Estimates for ideal, clean interfaces

NiSi$_2$(110) (Fm$\bar{3}$m) on TiTc(111) (Pm$\bar{3}$m) by estimated r2SCAN+rVV10 -> work per unit area to separate the interface into two free surfaces 4.49 J/m2
HgPo(110) (Fm$\bar{3}$m) on CrSi$_2$(10$\bar{1}$0) (P6$_2$22) by estimated r2SCAN+rVV10 (remark: this method failed a lab check: work of separation) -> work per unit area to separate the interface into two free surfaces 2.03 J/m2
I4/mcm Hf2Si(211) on C2/m Ni3Sn4(100) by estimated r2SCAN+rVV10 -> work per unit area to separate the interface into two free surfaces 3.36 J/m2
R-3m PtTe(0001) on F-43m GaAs(111)B by estimated r2SCAN+rVV10 (remark: this method failed a lab check: work of separation) -> work per unit area to separate the interface into two free surfaces 0.54 J/m2
Pd(111) (Fm$\bar{3}$m) on Hf$_5$Ge$_3$(10$\bar{1}$0) (P6$_3$/mcm) by estimated r2SCAN+rVV10 -> work per unit area to separate the interface into two free surfaces 5.04 J/m2
CaWO$_4$(001) (I4$_1$/a) on B$_6$O(01$\bar{1}$2) (R$\bar{3}$m) by estimated r2SCAN+rVV10 -> work per unit area to separate the interface into two free surfaces 2.33 J/m2
PrCd(111) (Pm$\bar{3}$m) on MnAs(10$\bar{1}$0) (P6$_3$/mmc) by estimated r2SCAN+rVV10 -> work per unit area to separate the interface into two free surfaces 2.07 J/m2
BiAlO$_3$(11$\bar{2}$0) (R3c) on Si$_2$N$_2$O(110) (Cmc2$_1$) by estimated r2SCAN+rVV10 -> work per unit area to separate the interface into two free surfaces 2.05 J/m2
W(110)/N-terminated antiperovskite-type Ti$_3$AlN(111) by estimated r2SCAN+rVV10 (remark: this method has passed no lab check, and failed one on pairs that react) -> reversible work per unit area to separate the interface into two free surfaces 4.79 J/m2
TaAs(101) (I4$_1$md) on Ir$_4$Si$_5$(001) (P2$_1$/m) by estimated r2SCAN+rVV10 -> work per unit area to separate the interface into two free surfaces 3.02 J/m2
LuRh$_2$(110) (Fd$\bar{3}$m) on LaRu$_2$(100) (Fd$\bar{3}$m) by estimated r2SCAN+rVV10 -> work per unit area to separate the interface into two free surfaces 3.82 J/m2
MoO$_2$(10$\bar{1}$) (P2$_1$/c) on Mg$_2$GeO$_4$(111) (Fd$\bar{3}$m) by estimated r2SCAN+rVV10 (remark: this method failed a lab check: work of separation) -> work per unit area to separate the interface into two free surfaces 3.39 J/m2
R-3m MoB2(10-14) on Pm-3m MgPd(111) by estimated r2SCAN+rVV10 -> work per unit area to separate the interface into two free surfaces 2.81 J/m2
Na$_2$HgO$_2$(001) (I4/mmm) on ZnWO$_4$(010) (P2/c) by estimated r2SCAN+rVV10 -> work per unit area to separate the interface into two free surfaces 0.74 J/m2
Cu$_{15}$Si$_4$(110) (I$\bar{4}$3d) on Nb$_2$AlC(10$\bar{1}$0) (P6$_3$/mmc) by estimated r2SCAN+rVV10 -> work per unit area to separate the interface into two free surfaces 2.79 J/m2
Al(100) (Fm$\bar{3}$m) on RbTbSe$_2$(0001) (R$\bar{3}$m) by estimated r2SCAN+rVV10 (remark: this method failed a lab check: work of separation) -> work per unit area to separate the interface into two free surfaces 0.29 J/m2
HgIn(11$\bar{2}$0) (R$\bar{3}$m) on Pt$_3$Si(11$\bar{1}$) (C2/m) by estimated r2SCAN+rVV10 -> work per unit area to separate the interface into two free surfaces 2.28 J/m2
Hf(0001) (P6$_3$/mmc) on AlGaN$_2$(100) (Pmc2$_1$) [wurtzite (11-20)] by estimated r2SCAN+rVV10 (remark: this method failed a lab check: work of separation) -> work per unit area to separate the interface into two free surfaces 3.25 J/m2
Pd$_7$Se$_4$(010) (P2$_1$2$_1$2) on Sr$_2$SnS$_4$(100) (Ama2) by estimated r2SCAN+rVV10 (remark: this method failed a lab check: work of separation) -> work per unit area to separate the interface into two free surfaces 1.02 J/m2
NbGe$_2$(0001) (P6$_2$22) on Ca$_2$Ge(100) (Pnma) by estimated r2SCAN+rVV10 (remark: this method failed a lab check: work of separation) -> work per unit area to separate the interface into two free surfaces 1.52 J/m2
IrO$_2$(110) (P4$_2$/mnm) on Ta$_5$B$_6$(010) (Cmmm) by estimated r2SCAN+rVV10 -> work per unit area to separate the interface into two free surfaces 3.96 J/m2
Hf$_5$Ge$_3$(0001) (P6$_3$/mcm) on TiTe$_2$(0001) (P$\bar{3}$m1) by estimated r2SCAN+rVV10 -> work per unit area to separate the interface into two free surfaces 1.8 J/m2
V$_3$B$_4$(001) (Immm) on IrGe$_4$(10$\bar{1}$1) (P3$_1$21) by estimated r2SCAN+rVV10 -> work per unit area to separate the interface into two free surfaces 3.46 J/m2
P6/mmm BaAg5(10-10) on P42/mnm SnO2(101) by estimated r2SCAN+rVV10 (remark: this method failed a lab check: work of separation) -> work per unit area to separate the interface into two free surfaces 2.13 J/m2
P4/mmm FePt(001) on Cmc21 Rb2Se3(010) by estimated r2SCAN+rVV10 (remark: this method failed a lab check: work of separation) -> work per unit area to separate the interface into two free surfaces 1.86 J/m2
ZnAl$_2$O$_4$(110) (Fd$\bar{3}$m) on YScO$_3$(100) (Pnma) by estimated r2SCAN+rVV10 -> work per unit area to separate the interface into two free surfaces 2.98 J/m2
PtCoO$_2$(0001) (R$\bar{3}$m) on V$_3$Si(100) (Pm$\bar{3}$n) by estimated r2SCAN+rVV10 -> work per unit area to separate the interface into two free surfaces 6.54 J/m2
Cu(001) on CaF2(110) (fluorite structure) by estimated r2SCAN+rVV10 (remark: this method failed a lab check: a work of adhesion's change between two substrates) -> reversible work per unit area to separate the interface into two free surfaces 0.53 J/m2
Li(110) (Im$\bar{3}$m) on B$_{13}$C$_2$(0001) (R$\bar{3}$m) by estimated r2SCAN+rVV10 -> work per unit area to separate the interface into two free surfaces 3.09 J/m2
ZrO$_2$(100) (P4$_2$/nmc) on BeSiN$_2$(010) (Pna2$_1$) by estimated r2SCAN+rVV10 -> work per unit area to separate the interface into two free surfaces 2.26 J/m2
ZrRu(100) (Pm$\bar{3}$m) on ScGe(111) (Cmcm) by estimated r2SCAN+rVV10 -> work per unit area to separate the interface into two free surfaces 3.67 J/m2
P63/mmc Zr(0001) on P42/m La2Pd2O5(100) by estimated r2SCAN+rVV10 (remark: this method failed a lab check: work of separation) -> work per unit area to separate the interface into two free surfaces 4.63 J/m2